Estimates, from a fitted model

# ML-estimated forbidden gap [eV]; ML-estimated thermal conductivity [W/mK]; ML-estimated Debye temperature θ_D [kelvins]; ML-estimated static dielectric constant; ML-estimated volume modulus [GPa]
Na3GaAs2 = 1.10 1.7 255 13.7 30.0
Li0.59Na0.41AsSe2 = 1.49 0.9 202 19.3 24.1
Mo0.2W0.8Se2 = 1.61 24 241 12.8 49.2
CoTa1.6V0.4O6 = 2.47 2.4 460 27.7 180
Ga(ClO3)3 = 6.68 2.2 272 6.1 21.6
In1.94Ge0.06O3 = 3.60 7.5 420 12.5 178
CBr = 3.58 2.7 168 4.06 12.1
Cu2P2H4S9 = 2.59 1.8 270 6.7 27.7